Machine-learning estimates, not calculations

rutile SnO₂, scandium–lanthanum defect pair (Sc(Sn)–La(Sn)) by ML-HSE06 (remark: shallow levels aren't counted) -> transition level above valence band (+1/0) 0.71 eV
monoclinic ordered Hf₀.₅Zr₀.₅O₂ in Pc, lanthanum–iron defect pair (La(Zr)–Fe(Hf)), atomically ordered alloy by ML-HSE06 (remark: shallow levels aren't counted) -> transition level above valence band (-2/-3) 3.47 eV
Al1 N1, manganese–lithium defect pair (Mn(Al)–Li(Al)) by surrogate HSE06 (remark: shallow levels aren't counted) -> transition level above valence band (+2/+1) 0.15 eV
monoclinic HfO₂, nitrogen–silicon defect pair (Nᵢ–Si(O)) by estimated HSE06 (remark: shallow levels aren't counted) -> transition level above valence band (-3/-5) 4.56 eV
molybdenite (MoS₂) in P6₃/mmc, vacancy–lithium defect pair (V(S)–Li(Mo)) by ML-HSE06 (remark: shallow levels aren't counted) -> transition level above valence band (-2/-3) 1.29 eV
InGaZnO4 in P2/m, Li on Zn's site next to interstitial Fe, an ordered alloy by ML-HSE06 (remark: shallow levels aren't counted) -> transition level above valence band (+3/+2) 0.41 eV
In1 P1, nickel–lithium defect pair (Niᵢ–Liᵢ) by ML-estimated HSE06 (remark: shallow levels aren't counted) -> transition level above valence band (+2/+1) 0.07 eV
alpha-quartz SiO₂, zinc–gallium defect pair (Zn(Si)–Ga(Si)) by ML-HSE06 (remark: shallow levels aren't counted) -> transition level above valence band (-1/-2) 2.88 eV
4H-SiC in P6₃mc, nitrogen–tellurium defect pair (Nᵢ–Te(C)) by estimated HSE06 (remark: shallow levels aren't counted) -> transition level above valence band (+3/+2) 0.22 eV
bixbyite In₂O₃, fluorine–tellurium defect pair (Fᵢ–Te(O)) by ML-estimated HSE06 (remark: shallow levels aren't counted) -> transition level above valence band (+3/+1) 1.05 eV
zinc-blende GaAs in F-43m, Be on Ga's site next to Ta on Ga's site by ML-estimated HSE06 (remark: shallow levels aren't counted) -> transition level above valence band (0/-1) 1.19 eV
α-BeO, sodium–gallium defect pair (Naᵢ–Ga(O)) by ML-estimated HSE06 (remark: shallow levels aren't counted) -> transition level above valence band (+4/+3) 1.9 eV
Al1 As1, lanthanum–carbon defect pair (La(Al)–C(As)) by estimated HSE06 (remark: shallow levels aren't counted) -> transition level above valence band (0/-1) 0.06 eV
θ-Al₂O₃ in C2/m, titanium–tantalum defect pair (Ti(Al)–Ta(Al)) by ML-predicted HSE06 (remark: shallow levels aren't counted) -> transition level above valence band (0/-1) 5.7 eV
O1 Zn1, nitrogen–magnesium defect pair (N(O)–Mg(Zn)) by surrogate HSE06 (remark: shallow levels aren't counted) -> transition level above valence band (0/-1) 1.56 eV
zinc-blende Si₀.₅Ge₀.₅, antimony–silver defect pair (Sb(Si)–Ag(Si)), atomically ordered alloy by estimated HSE06 (remark: shallow levels aren't counted) -> transition level above valence band (+1/0) 0.18 eV
anatase TiO2 in I41/amd, Ni on Ti's site next to interstitial Li by estimated HSE06 (remark: shallow levels aren't counted) -> transition level above valence band (+1/-1) 1.48 eV
bixbyite Y₂O₃, tungsten–germanium defect pair (W(Y)–Ge(Y)) by ML-predicted HSE06 (remark: shallow levels aren't counted) -> transition level above valence band (-3/-4) 5.59 eV
diamond-cubic Ge in Fd-3m, Bi on Ge's site next to Te on Ge's site by ML-HSE06 (remark: shallow levels aren't counted) -> transition level above valence band (+3/+1) 0.24 eV
cubic C in Fd3̄m, cobalt–chlorine defect pair (Coᵢ–Cl(C)) by ML-estimated HSE06 (remark: shallow levels aren't counted) -> transition level above valence band (+3/+2) 0.62 eV
α-quartz GeO₂, magnesium–fluorine defect pair (Mg(Ge)–F(O)) by ML-HSE06 (remark: shallow levels aren't counted) -> transition level above valence band (+1/0) 1.83 eV
Si, tin–potassium defect pair (Sn(Si)–K(Si)) by ML-HSE06 (remark: shallow levels aren't counted) -> transition level above valence band (0/-1) 0.7 eV
zinc-blende ZnS in F-43m, Fe on Zn's site next to Sn on Zn's site by ML-predicted HSE06 (remark: shallow levels aren't counted) -> transition level above valence band (+2/0) 1.93 eV
Ga1 N1, copper–boron defect pair (Cuᵢ–B(Ga)) by surrogate HSE06 (remark: shallow levels aren't counted) -> transition level above valence band (+1/-1) 2.97 eV